{"formula": "CaF2", "sg": "Fm-3m", "case": "F vacancy", "xc": "ML-DFT (r2SCAN)", "remark": "further charges may be stable", "ε(0/1-) − Ev [eV]": 8.43}
{"formula": "rhombohedral ScTi15S32", "sg": "R-3m, rhombohedral", "xc": "ML-DFT (r2SCAN)", "bulk modulus B [GPa]": 44.2}